Surrogate-model predictions

Task: estimate the ML-estimated HSE06 result for a complex of substitutional B on the C sublattice and a K atom occupying a Si site in 4H-SiC in P63mc.
Answer: binding energy (positive if they attract) (between neutral defects) 2.09 eV

Q: What does ML-predicted HSE06 give for the Mn_In-V_In complex in cubic In2O3?
A: The complex binding energy, Mn_In(0) + v_In(-1) → Mn_In–v_In(-1) is 0.79 eV.

Q: What does ML-HSE06 give for substitutional Al on the O site as a nearest neighbour of an extra Ni atom between lattice sites in alpha-Al2O3 in R-3c (remark: shallow levels aren't counted)?
A: The ε(+5/+4) − E_V is 2.06 eV.

Task: estimate the ML-estimated HSE06 result for Sb replacing a Zn atom beside substitutional Li on the Ga sublattice in crystalline InGaZnO4, with Ga and Zn ordered in rows.
Answer: pair binding energy at total charge 0 1.57 eV

Task: estimate the ML-r2SCAN result for Nb_Ge bound to a nearest-neighbour Ge vacancy, q = 0 in Ge (diamond-cubic).
Answer: migration energy 1.49 eV

Q: What does ML-HSE06 give for Ga in place of one Si atom next to a Fe interstitial in zinc-blende SiGe in F-43m (an ordered alloy) (remark: shallow levels aren't counted)?
A: The E_C − ε(+1/0) is 1.08 eV.

Q: What does ML-HSE06 give for an extra, interstitial F atom beside Ta in place of one Cu atom in cuprite Cu2O?
A: The binding energy in the neutral charge state is 2.3 eV.

Task: estimate the estimated HSE06 result for Ni on Zr's site next to a vacancy of Zr in ZrSiO4 in I41/amd.
Answer: charge-conserving binding energy for Ni_Zr(0) + v_Zr(-2) → Ni_Zr–v_Zr(-2) 0.98 eV

Q: What does ML-estimated HSE06 give for interstitial Bi in charge state +5 in polar orthorhombic HfO2?
A: The migration barrier is 2.68 eV.

Q: What does surrogate HSE06 give for B on Al's site next to Sr on Al's site in wurtzite AlN?
A: The neutral-state association energy is 1.07 eV.

Q: What does ML-predicted HSE06 give for B on Si's site next to interstitial Be in diamond cubic Si in Fd-3m?
A: The pair binding energy at total charge 0 is 0.71 eV.

Q: What does ML-predicted HSE06 give for a nearest-neighbor pair of substitutional Li on the Zr sublattice and an Al_Zr substitution in monoclinic ZrO2 in P21/c (remark: shallow levels aren't counted)?
A: The transition level below conduction band (-1/-2) is 3.88 eV.